Ru5S2 (C2/c) was studied in ML-r2SCAN, where its interband ε2 (1 eV) equals 47.0.
Within ML-r2SCAN, Sc4Mn3Ir (Pmmm) is found to have an interband ε2 (1 eV) of 26.4.
Within ML-r2SCAN+rVV10, La5MgZrSb12 (Cccm) is found to have an interband ε2 (1 eV) of 21.2.
LaRu2Zn3 (Cmcm) was studied in ML-r2SCAN, where its interband ε2 (1 eV) equals 40.2.